Machine-learning estimates, not calculations

Formula & Symmetry & System & Method & Remark & Result \\
\hline
zinc blende gallium(III) arsenide & - & complex of a sulfur-for-arsenic substitution and a tungsten-for-gallium substitution (S$_{\mathrm{As}}$–W$_{\mathrm{Ga}}$) & ML-predicted HSE06 & - & complex binding energy (Fermi level at the valence band maximum, positive if bound) -0.68 eV \\
4H-silicon carbide & - & complex of a silver-for-carbon substitution and a nitrogen-for-carbon substitution (Ag$_{\mathrm{C}}$–N$_{\mathrm{C}}$) & surrogate HSE06 & - & complex binding energy (neutral defects, positive if bound) 2.77 eV \\
HZO (HfZrO$_{4}$) & Pc & complex of a nitrogen-for-oxygen substitution and a tungsten-for-zirconium substitution (N$_{\mathrm{O}}$–W$_{\mathrm{Zr}}$), compositionally ordered alloy & ML-predicted HSE06 & - & complex binding energy (Fermi level at the conduction band minimum, positive if bound) -0.44 eV \\
HfO2 & Pca21 & P on Hf's site next to Sr on Hf's site & surrogate HSE06 & shallow levels aren't counted & (1-/3-) defect level above the top of the valence band 4.62 eV \\
c-silicon & - & complex of substitutional hafnium and a fluorine interstitial (Hf$_{\mathrm{Si}}$–F$_{\mathrm{i}}$) & surrogate HSE06 & shallow levels aren't counted & (1+/1-) defect level above the top of the valence band 0.79 eV \\
monoclinic zirconium dioxide & - & interstitial nickel (Ni$_{\mathrm{i}}$) diffusion, triply positive & ML-estimated r2SCAN & - & migration barrier 3.32 eV \\
BN & F-43m & Hf on B's site next to a vacancy of B & estimated HSE06 & shallow levels aren't counted & (1+/0) defect level below the bottom of the conduction band 4.78 eV \\
tetragonal stannous oxide & - & complex of a potassium-for-tin substitution and a sulfur-for-oxygen substitution (K$_{\mathrm{Sn}}$–S$_{\mathrm{O}}$) & ML-estimated HSE06 & - & complex binding energy ((K$_{\mathrm{Sn}}$–S$_{\mathrm{O}}$) (q = +1) from K$_{\mathrm{Sn}}$ (q = -1) + S$_{\mathrm{O}}$ (q = 0) + 2 h⁺, positive if bound) 0.61 eV \\
ZrSiO4 & I41/amd & interstitial F next to interstitial K & surrogate HSE06 & - & complex binding energy (neutral defects, positive if bound) 5.56 eV \\
CdTe & F-43m & C migration by the interstitial mechanism, zinc-blende, charge +2 & estimated r2SCAN & - & migration barrier 0.76 eV \\
alpha-quartz silicon dioxide & - & complex of a germanium-for-silicon substitution and a strontium-for-silicon substitution (Ge$_{\mathrm{Si}}$–Sr$_{\mathrm{Si}}$) & ML-estimated HSE06 & shallow levels aren't counted & (2+/1+) defect level above the top of the valence band 0.49 eV \\
wurtzite AlN & P63mc & Sn on Al's site next to a vacancy of N & ML-estimated HSE06 & - & complex binding energy (neutral defects, positive if bound) 3.15 eV \\
anatase titania & - & complex of a nitrogen-for-oxygen substitution and a lithium interstitial (N$_{\mathrm{O}}$–Li$_{\mathrm{i}}$) & ML-predicted HSE06 & shallow levels aren't counted & (6+/0) defect level above the top of the valence band 2.06 eV \\
rutile stannic oxide & - & complex of a carbon-for-oxygen substitution and an antimony-for-tin substitution (C$_{\mathrm{O}}$–Sb$_{\mathrm{Sn}}$) & estimated HSE06 & shallow levels aren't counted & (7+/5+) defect level above the top of the valence band 0.51 eV \\
garnet Y$_{3}$Al$_{5}$O$_{12}$ & - & interstitial gallium (Ga$_{\mathrm{i}}$) diffusion, singly positive & ML-predicted r2SCAN & - & migration barrier 0.66 eV \\
zircon-type hafnium orthosilicate & - & diffusion of the C$_{\mathrm{O}}$-Vac$_{\mathrm{O}}$ complex, doubly positive & ML-predicted HSE06 & - & migration barrier 2.32 eV \\